Predictions of a model fitted to DFT for real and hypothetical materials (not simulated directly).

Crystal, Theory, Interface energy [J m-2]
film of Mo2N on 6H-SiC (0001), ML-r²SCAN, 1.11
film of Er3Si5 on BP (110), ML-r²SCAN, 0.76
film of Ni2Si on ZnS (001), ML-r²SCAN, 1.64
ZrCu5 on AlN(000-1), ML-r²SCAN, 1.71
film of ZrAg on Ge (111), ML-r²SCAN, -0.78
film of La on ZnS (001), ML-r²SCAN, -4.66
film of Co2Si on CdS (0001), ML-r²SCAN, 1.36
film of RhTe on Ge (111), ML-r²SCAN, 0.03